* NH4Y(C2O4)(SO4)·H2O (space group P21/c, monoclinic), F_O: ML-HSE06 (remark: further charges may be stable) (+1/0) donor level above the valence band 3.68 eV
* CaZrNb2O8 (space group I-4m2, tetragonal), V_O: ML-r2SCAN with HSE06 band edges (remark: further charges may be stable) (+1/0) donor level above the valence band 4.02 eV
* Al2O3 (space group Pna21), Ti on Al's site: ML-HSE06 (remark: further charges may be stable) (+1/0) donor level above the valence band 3.97 eV
* Li5MgSbSe2 (space group Imm2), Sb on Mg's site: ML-HSE06 (remark: further charges may be stable) (+1/0) donor level above the valence band 1.03 eV
* Mg2Sc2O5 (space group Ima2, orthorhombic), Sc_Mg: ML-r2SCAN with HSE06 band edges (remark: further charges may be stable) (+1/0) donor level above the valence band 4.65 eV
* Ba2YSbO6 (space group P21/c), O vacancy: ML-HSE06 (remark: further charges may be stable) (+1/0) donor level above the valence band 2.73 eV
* HfSnO4 (space group P-1, triclinic), Sn_i: ML-HSE06 (remark: further charges may be stable) (+1/0) donor level above the valence band 3.84 eV
* TmMoO4F (space group C2/m, monoclinic), H_i: ML-HSE06 (remark: further charges may be stable; 4f levels left out) (+1/0) donor level above the valence band 3.85 eV
* K3AlAs2 (space group P-1), S on As's site: ML-r2SCAN+rVV10 with HSE06 band edges (remark: further charges may be stable) (+1/0) donor level above the valence band 1.04 eV
* CsBiSe2 (space group R-3c), F on Se's site: ML-HSE06 (remark: further charges may be stable) (+1/0) donor level above the valence band 1.51 eV
* Mg2HgCdS4 (space group I-42m), Sn on Mg's site: ML-r2SCAN with HSE06 band edges (remark: further charges may be stable) (+1/0) donor level above the valence band 1.85 eV
* MgSnN2 (magnesium tin nitride) (space group I-42d, tetragonal), Sb_Sn: ML-HSE06 (remark: further charges may be stable) (+1/0) donor level above the valence band 2.15 eV
* BeGaAsTe (space group P2221), N on As's site: ML-HSE06 (remark: further charges may be stable) (+1/0) donor level above the valence band 0.01 eV
* BaSnO3 (barium metastannate) (space group Pm-3m, cubic), N_O: ML-HSE06 (remark: further charges may be stable) (+1/0) donor level above the valence band 1.21 eV
* HfPdO4 (space group I41/amd, tetragonal), O_i: ML-r2SCAN with HSE06 band edges (remark: further charges may be stable) (+1/0) donor level above the valence band 0.69 eV
* Zn2TiO4 (space group P4322), C on O's site: ML-r2SCAN with HSE06 band edges (remark: further charges may be stable) (+1/0) donor level above the valence band 2.43 eV
* Sr3SnO (space group Pnma, orthorhombic), C_Sn: ML-DD-RSH-CAM (remark: further charges may be stable) (+1/0) donor level above the valence band 0.05 eV
* trigonal potassium germanium fluoride, O_F: ML-HSE06 (remark: further charges may be stable) (+1/0) donor level above the valence band 1.83 eV
* Sr3AlP3 (space group Pnma, orthorhombic), O_P: ML-HSE06 (remark: further charges may be stable) (+1/0) donor level above the valence band 1.54 eV
* K3TlRh4O8 (space group R-3m), Rh on K's site: ML-DD-RSH-CAM (remark: further charges may be stable) (+1/0) donor level above the valence band 1.10 eV
* ordered MgSe0.5S0.5 (space group P3m1, trigonal), Al_Mg: ML-HSE06 (remark: further charges may be stable) (+1/0) donor level above the valence band 3.68 eV
* cation-ordered rock-salt trilithium niobate, W_Nb: ML-DD-RSH-CAM (remark: further charges may be stable) (+1/0) donor level above the valence band 5.27 eV
* ordered ZnTe0.75S0.25 (space group P-43m, cubic), S_i: ML-r2SCAN with HSE06 band edges (remark: further charges may be stable) (+1/0) donor level above the valence band 0.08 eV
* Cu2SrSnSe3S (space group Cm, monoclinic), H_i: ML-HSE06 (remark: further charges may be stable) (+1/0) donor level above the valence band 0.97 eV
* BaMg2Sn3GeS11 (space group Cmce, orthorhombic), Mg_S: ML-r2SCAN+rVV10 with HSE06 band edges (remark: further charges may be stable) (+1/0) donor level above the valence band 1.81 eV
* ordered Zr0.75Ti0.25O2 (space group I-42m, tetragonal), Ta_Zr: ML-HSE06 (remark: further charges may be stable) (+1/0) donor level above the valence band 4.17 eV
* ordered Hg0.5Zn0.5S (space group Pmn21, orthorhombic), Sm_Hg: ML-DD-RSH-CAM (remark: further charges may be stable; 4f levels left out) (+1/0) donor level above the valence band 1.87 eV
* Hg2ZnTe3 (space group Cc), Te on Zn's site: ML-HSE06 (remark: further charges may be stable) (+1/0) donor level above the valence band 0.29 eV
* Zn2SiO4 (zinc orthosilicate) (space group Pnma, orthorhombic), P_Si: ML-DD-RSH-CAM (remark: further charges may be stable) (+1/0) donor level above the valence band 6.91 eV
* Sr(NO3)2 (strontium dinitrate) (space group Pa-3, cubic), Er_Sr: ML-r2SCAN with HSE06 band edges (remark: further charges may be stable; 4f levels left out) (+1/0) donor level above the valence band 4.29 eV
* K5SrTaP4 (space group Cc, monoclinic), Nb_K: ML-HSE06 (remark: further charges may be stable) (+1/0) donor level above the valence band 1.40 eV
* Cd2ZnSe3 (space group Imm2, orthorhombic), Fe_Zn: ML-HSE06 (remark: further charges may be stable) (+1/0) donor level above the valence band 0.42 eV